Surrogate-model predictions

- TiB (210)/hexagonal Co (101̄0) stack: estimated r²SCAN+rVV10 work of separation 4.7 J m⁻²